According to ML-r²SCAN+rVV10 with HSE06 band edges, Pd₄S (100) on a CaPtF₆ (011̄2) substrate (remark: this method failed a lab check) has an E_c − E_F at the interface of 1.0 eV.
According to ML-r²SCAN+rVV10 with HSE06 band edges, Pm-3m NdCd(110) on Fm-3m RbF(100), fit 2 (remark: this method failed a lab check; 4f levels left out) has an E_c − E_F at the interface of 0.5 eV.
According to ML-r²SCAN+rVV10 with HSE06 band edges, TiN (100) on a HgCdTe₂ (112) [zincblende (110)] substrate (remark: this method failed a lab check) has an E_c − E_F at the interface of -0.2 eV.
At the ML-r²SCAN+rVV10 with HSE06 band edges level, YSe (100) on a GeS (100) substrate, coincidence cell 2 (remark: this method failed a lab check) shows an E_c − E_F at the interface of 0.3 eV.
At the ML-r²SCAN+rVV10 with HSE06 band edges level, P4/mmm FePt(001) on P3221 SiO2(01-11) (remark: this method failed a lab check) shows an E_c − E_F at the interface of 3.2 eV.
According to ML-r²SCAN+rVV10 with HSE06 band edges, Zr₃Si (110) on a Gd₂Sn₂O₇ (110) substrate (remark: this method failed a lab check; 4f levels left out) has an E_c − E_F at the interface of 0.8 eV.
According to ML-r²SCAN+rVV10 with HSE06 band edges, Zr (101̄0) on a monoclinic Ga₂O₃ (100) substrate (remark: this method failed a lab check) has an E_c − E_F at the interface of 0.1 eV.
At the ML-r²SCAN+rVV10 with HSE06 band edges level, NbP (001) on a MgS (100) substrate, coincidence cell 2 (remark: this method failed a lab check) shows an E_c − E_F at the interface of 0.7 eV.